ML-r2SCAN with HSE06 band edges predicts that the Sc2Pt/Si(100) interface, with interfacial Cl (remark: this method failed a lab check) has an electron barrier height of 0.21 eV. ML-r2SCAN with HSE06 band edges gives the Yb3Si5/O-terminated diamond(110) interface (remark: this method failed a lab check) an electron barrier height of 2.90 eV. ML-r2SCAN with HSE06 band edges gives the Tl/c-BN(001) interface (remark: this method failed a lab check) an electron barrier height of 2.99 eV. ML-r2SCAN with HSE06 band edges gives HfPt3 on AlGaN2(10-10) (remark: this method failed a lab check) an electron barrier height of 1.99 eV. ML-r2SCAN with HSE06 band edges predicts that the TiRh3/InAlP2(110) interface (remark: this method failed a lab check) has an electron barrier height of 1.08 eV. ML-r2SCAN with HSE06 band edges predicts that the VAu2/ZnO(0001) interface (remark: this method failed a lab check) has an electron barrier height of -0.59 eV. ML-r2SCAN with HSE06 band edges predicts that Sc2Pt on AlGaN2(10-10) (remark: this method failed a lab check) has an electron barrier height of 1.69 eV. ML-r2SCAN with HSE06 band edges gives the ZrAl3/F-terminated diamond(100) interface (remark: this method failed a lab check) an electron barrier height of 0.84 eV. ML-r2SCAN with HSE06 band edges predicts that the FePt/AlGaN2(000-1) interface (remark: this method failed a lab check) has an electron barrier height of 2.21 eV. ML-r2SCAN with HSE06 band edges gives YH2 on BeTe(001) (remark: this method failed a lab check) an electron barrier height of 1.10 eV. ML-r2SCAN with HSE06 band edges gives the TaB2/N-terminated diamond(100) interface (remark: this method failed a lab check) an electron barrier height of 3.38 eV. ML-r2SCAN with HSE06 band edges predicts that Co on AlGaN2(10-10) (remark: this method failed a lab check) has an electron barrier height of 2.08 eV. ML-r2SCAN with HSE06 band edges gives Mg2Au on c-BN(001) (remark: this method failed a lab check) an electron barrier height of 2.91 eV. ML-r2SCAN with HSE06 band edges predicts that the CuAl2/Si(100) interface, with interfacial Pt (remark: this method failed a lab check) has an electron barrier height of 0.53 eV. ML-r2SCAN with HSE06 band edges gives YCu5 on Si(110), with segregated Ga (remark: this method failed a lab check) an electron barrier height of 0.49 eV. ML-r2SCAN with HSE06 band edges predicts that the LaRh2/BAs(001) interface (remark: this method failed a lab check) has an electron barrier height of 1.29 eV. ML-r2SCAN with HSE06 band edges gives ScRh3 on Ge(110) (remark: this method failed a lab check) an electron barrier height of 0.56 eV. ML-r2SCAN with HSE06 band edges gives RhBi on GaN(0001) (remark: this method failed a lab check) an electron barrier height of 0.49 eV. ML-r2SCAN with HSE06 band edges gives the Lu3Si5/GaN(000-1) interface (remark: this method failed a lab check) an electron barrier height of -0.03 eV. ML-r2SCAN with HSE06 band edges gives Y5Sn3 on BeTe(001) (remark: this method failed a lab check) an electron barrier height of 1.14 eV. ML-r2SCAN with HSE06 band edges predicts that the Yb3Si5/4H-SiC(000-1) interface (remark: this method failed a lab check) has an electron barrier height of 2.16 eV. ML-r2SCAN with HSE06 band edges gives the Hf5Si3/Si(111) interface, with interfacial As (remark: this method failed a lab check) an electron barrier height of 0.40 eV. ML-r2SCAN with HSE06 band edges gives Zr3Ga2 on diamond(110) (remark: this method failed a lab check) an electron barrier height of 4.28 eV. ML-r2SCAN with HSE06 band edges gives the V3Pd/Ga2AsP(110) interface (remark: this method failed a lab check) an electron barrier height of 0.98 eV.